Calculated results with some random noise added

Q: What does approximate HSE06 give for the Mg_Hf-Cu_i complex in monoclinic HfO2?
A: The binding energy (positive if they attract) (Mg_Hf(-2) + Cu_i(+1) → Mg_Hf–Cu_i(-1)) is 1.27 eV.

Task: estimate the approximate r2SCAN result for vacancy-assisted P on N sites (with V_N) in charge state +1 in wurtzite AlN.
Answer: migration barrier (within the (0 0 1) plane) 5.03 eV

Task: estimate the approximate HSE06 result for S on the N site beside As in place of one N atom in wurtzite GaN.
Answer: energy lowering upon pairing, As_N(+1) + S_N(+1) → As_N–S_N(+2) -0.06 eV

Task: estimate the approximate HSE06 result for a complex of a tin atom occupying a silicon site and interstitial silicon in diamond cubic Si.
Answer: defect-pair binding energy for Sn_Si(0) + Si_i(+2) → Sn_Si–Si_i(+2) -0.08 eV

Task: estimate the approximate HSE06 result for Al on Y's site next to Al on Y's site in C-type Y2O3.
Answer: energy lowering upon pairing, Al_Y(-1) + Al_Y(0) → Al_Y–Al_Y(-1) 0.67 eV

Q: What does approximate HSE06 give for a F_C substitution beside an Al_Si substitution in 4H-SiC?
A: The complex binding energy for total charge +2 is 2.04 eV.

Q: What does approximate HSE06 give for La on Al's site in α-Al2O3?
A: The transition level above valence band (+1/0) is 0.95 eV.

Q: What does approximate HSE06 give for O at a site normally held by N as a nearest neighbour of N occupying one O site in Si2N2O (Cmc21)?
A: The binding energy (positive if they attract) (between neutral defects) is 3.43 eV.

Task: estimate the approximate r2SCAN result for Cu migration by the interstitial mechanism in ZrO2 (P21/c) (monoclinic, charge +2, unpaired electrons: 1).
Answer: migration barrier (in all three dimensions) 2.73 eV

Task: estimate the approximate HSE06 result for a N_O substitution beside aluminum replacing a silicon atom in zircon-type HfSiO4.
Answer: -1/-2 ionization level above the VBM 3.7 eV

Q: What does approximate HSE06 give for one Ge atom in place of a host In atom paired with Mo substituting for In at nearest-neighbour distance in bixbyite In2O3 (Ia-3)?
A: The +4/+3 level, VBM-referenced is 1.35 eV.

Q: What does approximate HSE06 give for the 1NN complex of one Al atom in place of a host Ga atom with a vacancy on the Ga sublattice in β-Ga2O3 (remark: Al_Ga–v_Ga can rearrange into a lower defect; v_Ga can rearrange into a lower defect)?
A: The neutral binding energy is 0.44 eV.